Cu2SiSeS2 in Imm2, No. 44, Ca_S / ML-hybrid DFT (HSE06) (remark: further charges may be stable) / (0/-1) thermodynamic transition level above the valence band edge: 0.87 eV
Ba3Sb2P4 in P-1, interstitial P / ML-r²SCAN with HSE06 band edges (remark: further charges may be stable) / (0/-1) thermodynamic transition level above the valence band edge: 0.59 eV